tetragonal La₂Rh₅C₃ (space group P4/mbm) by ML-r2SCAN meta-GGA => enthalpy of formation -0.37 eV per atom
monolayer PtS₂ contacted by Mg(0001) by ML-r2SCAN+rVV10 with HSE06 band edges (remark: this method failed a lab check) => Schottky barrier Φn 1.24 eV
monoclinic Al₅Sb₄P (space group C2) by ML-G0W0 with spin-orbit coupling => estimated Eg 1.79 eV
Sc6RuPd2 (space group P-62m) by ML-r2SCAN meta-GGA => plasma frequency ωp 2.20 eV
Pb2HIO6 (space group P21) by ML-r2SCAN meta-GGA (remark: without LO-TO splitting) => ω_max(Γ) 2855 cm^-1
a-GeSbTeSe (atomic ratio Ge:Sb:Te:Se = 15:13:9:63) by ML-r2SCAN+D3 (remark: a learned potential made the glass) => estimated bandgap without tail states 1.58 eV
monoclinic CaSiAs₂S₆ (space group P2₁/c), (100) facet by an ML model of the study of adsorption in HSE06+D4 (starting from r2SCAN+rVV10's structures) => CO adsorption energy (HSE06+D4) -0.29 eV
double-layer SbBr₃ by ML-r2SCAN+rVV10 (remark: this method failed a lab check) => energy per unit area required to separate the layers 0.188 J/m²